Estimates, from a fitted model

Columns: ML-estimated modulus of compression [gigapascals]; ML-estimated Debye temperature [kelvins]; ML-estimated heat of formation [eV/atom]; ML-estimated thermal conductivity [W/(m K)]; ML-estimated shear modulus G [GPa]
O4SeTa: 57, 303, -2.06, 2.79, 36.2
Cu0.1Pd0.9: 186, 287, -0.04, 73, 52
AsAuMn: 81, 188, -0.19, 1.99, 24.1
NOs3: 378, 369, 0.10, 34.8, 177
Cs2V7O22: 34.2, 295, -2.22, 1.63, 17.6
As3Ba5: 33.7, 174, -1.19, 0.80, 16.6
CsCu2S2: 39.6, 212, -0.71, 2.38, 17.0
B12Ti: 229, 1082, -0.23, 48.1, 198
Mn3.25Sn0.75: 83, 323, -0.05, 5.5, 50
Sb1.8As0.2: 41.2, 204, -0.04, 8.8, 22.9
GaGe: 59, 291, -0.01, 15.9, 34.6
HfAs0.6N0.6: 163, 327, -1.45, 6.2, 83
Ba2Ni4O8Y: 124, 396, -2.17, 3.11, 61
CuRuS: 137, 318, -0.28, 4.31, 48.3
Br3CrO9: 19.3, 223, -0.33, 1.77, 12.0
CaNiSe6Si2: 38.8, 226, -0.83, 1.62, 19.1